Surrogate-model predictions for known or invented materials (not simulated directly):

Cr4Si5 (C2) | ML-r2SCAN | shear modulus: 130 GPa
CoBe4Si (F-43m, no. 216) | ML-PBEsol | shear modulus: 134 GPa